Estimates, from a fitted model

Columns: ML-estimated elastic constant c33 [gigapascals]; ML-estimated enthalpy of formation from the elements [eV/atom]; ML-estimated Debye temperature θ_D [K]; ML-estimated thermal conductivity [W/(cm K)]
Ga6MoS12 = 56, -0.81, 268, 0.0216
CsLaSe2 = 58, -2.03, 188, 0.0146
Er2FeAg4Ge2 = 149, -0.37, 232, 0.058
ZnCl2O8 = 50.0, -0.38, 319, 0.0190
Er0.9Lu0.1 = 80, -0.11, 183, 0.090
CeIn5Pt = 129, -0.56, 214, 0.315
GdCdF5 = 144, -3.51, 309, 0.0165
LiIn6 = 57, -0.13, 142, 0.66
Ni0.8Ce0.2 = 244, -0.34, 322, 0.181
Ca0.0263Sr0.0088Al0.93Zr0.035N = 321, -1.61, 845, 0.130
ZrAu3 = 241, -0.55, 224, 0.339
HoRu2B2C = 351, -0.50, 389, 0.199
CaFPZn = 104, -2.06, 428, 0.0325
NiB0.394O1.576 = 309, -1.73, 595, 0.083
Ca0.8Eu0.2Mg2 = 61, -0.13, 316, 0.279
NbAlP2S5 = 58, -0.83, 268, 0.0240